formula, functional, interface energy [J/m²]
V3Ir on InGaP2(110), ML-r²SCAN, 0.97
HfRh contact to silicon(111), ML-r²SCAN, -0.18
titanium diantimonide contact to diamond(001), ML-r²SCAN, 3.93
IrGa on InAlAs2(001), ML-r²SCAN, 0.69
HfRh₃ contact to gallium phosphide (001), ML-r²SCAN, 0.02
TaIr contact to germanium(111), ML-r²SCAN, 0.99
vanadium aluminum carbide contact to gallium arsenide (001), ML-r²SCAN, 0.81
Pd₃B contact to indium arsenide (110), ML-r²SCAN, 0.35
PtTe2 on 4H-SiC(000-1), ML-r²SCAN, 0.97
Pd₃Sn contact to cadmium telluride (001), ML-r²SCAN, 0.69
molybdenum monoboride contact to SiGe(110), ML-r²SCAN, 1.54
copper disulfide contact to zinc oxide (000-1), ML-r²SCAN, 0.82
molybdenum phosphide contact to 3C-SiC(001), ML-r²SCAN, 1.88
copper disulfide contact to AlGaSb₂(110), ML-r²SCAN, -0.46
trinickel boride contact to gallium nitride (000-1), ML-r²SCAN, 1.98
Nb3Au2 on H-terminated diamond(001), ML-r²SCAN, 1.84
LaPt₂ contact to cadmium telluride (001), ML-r²SCAN, 0.01
La2Sb on GaN(0001), ML-r²SCAN, 0.50
lanthanum monosilicide contact to α-Ga₂O₃(0001), ML-r²SCAN, -4.50
niobium carbide contact to cadmium selenide (0001), ML-r²SCAN, 0.36
"Lu₅Si₃ contact to silicon(001), with Mo segregation", ML-r²SCAN, 0.87
PtIn₂ contact to InAlAs₂(001), ML-r²SCAN, 0.94
"Ta2B on Si(001), with segregated Ag", ML-r²SCAN, 1.30
"Pt₅Ga₃ contact to silicon(111), with Ag segregation", ML-r²SCAN, 0.00
lanthanum disilicide contact to AlGaN₂(000-1), ML-r²SCAN, 0.59
Nb₃Pb contact to InAlAs₂(110), ML-r²SCAN, 0.55
ZrVSi contact to indium phosphide (001), ML-r²SCAN, -0.33
WGe2 on Si(001), ML-r²SCAN, 1.13
tungsten disilicide contact to zinc oxide (0001), ML-r²SCAN, -0.26
IrSi on H-terminated diamond(001), ML-r²SCAN, 2.07
RhBi2 on GaP(110), ML-r²SCAN, 0.77
hafnium contact to cadmium telluride (110), ML-r²SCAN, 0.28